Machine-learning estimates, not calculations

KCl(110) [Fm$\bar{3}$m]/PbTe(110) [Fm$\bar{3}$m] stack | ML-estimated r²SCAN+rVV10 | work of separation (WoS) 0.53 J/m^2
TbAs(100) [Fm$\bar{3}$m]/BeAl$_{2}$O$_{4}$(010) [Pnma] stack | ML-estimated r²SCAN+rVV10 (remark: this method failed a lab check: work of separation) | work of separation (WoS) 1.09 J/m^2
Fm-3m Au(110) on P213 ZrOS(110) | ML-estimated r²SCAN+rVV10 (remark: this method failed a lab check: work of separation) | work of separation (WoS) 1.1 J/m^2
CoAl(110) deposited on WO$_{2}$(111) | ML-estimated r²SCAN+rVV10 (remark: this method has passed no lab check, and failed one on pairs that react) | interfacial cleavage energy 2.12 J/m^2
Fm-3m CaF2(110) on R-3m CaCN2(01-12) | ML-estimated r²SCAN+rVV10 | work of separation (WoS) 1.11 J/m^2
RuSb$_{2}$(110) [Pnnm]/Ba$_{3}$P$_{4}$(100) [Fdd2] stack | ML-estimated r²SCAN+rVV10 | work of separation (WoS) 1.52 J/m^2
Im-3m Mo(100) on Fm-3m ZrC(100) | ML-estimated r²SCAN+rVV10 | work of separation (WoS) 3.3 J/m^2
Bi(0001) [R$\bar{3}$m]/TaAs(103) [I4$_{1}$md] stack | ML-estimated r²SCAN+rVV10 | work of separation (WoS) 0.67 J/m^2
ScS(100) [Fm$\bar{3}$m]/Y$_{2}$BiO$_{2}$(001) [I4/mmm] stack | ML-estimated r²SCAN+rVV10 | work of separation (WoS) 1.49 J/m^2
Fe$_{2}$B(101) [I4/mcm]/C(100) [Fd$\bar{3}$m] stack | ML-estimated r²SCAN+rVV10 (remark: this method failed a lab check: work of separation) | work of separation (WoS) 4.44 J/m^2
Pd(111) [Fm$\bar{3}$m]/Hf$_{5}$Al$_{3}$N(0001) [P6$_{3}$/mcm] stack | ML-estimated r²SCAN+rVV10 | work of separation (WoS) 4.79 J/m^2
P63/mmc Hf(10-11) on C2/c Cu6Sn5(001) | ML-estimated r²SCAN+rVV10 | work of separation (WoS) 3.24 J/m^2
BaSnO$_{3}$(100) [Pm$\bar{3}$m]/OsP$_{2}$(101) [Pnnm] stack | ML-estimated r²SCAN+rVV10 | work of separation (WoS) 2.41 J/m^2
Y$_{2}$BiO$_{2}$(001) [I4/mmm]/Fe$_{3}$O$_{4}$(100) [Fd$\bar{3}$m] stack | ML-estimated r²SCAN+rVV10 | work of separation (WoS) 2.92 J/m^2
R-3m Pt3Te4(0001) on Fm-3m MgO(100) | ML-estimated r²SCAN+rVV10 (remark: this method failed a lab check: work of separation) | work of separation (WoS) 0.4 J/m^2
ScSe(100) [Fm$\bar{3}$m]/TbNiSb(100) [F$\bar{4}$3m] stack | ML-estimated r²SCAN+rVV10 (remark: this method failed a lab check: work of separation) | work of separation (WoS) 1.35 J/m^2